Learned estimates of DFT results for real and hypothetical materials (not simulated directly)

1. amorphous Si31.8Sr7.9O38N22.3: an ML model of a learned potential density (d) 3.05 g/cc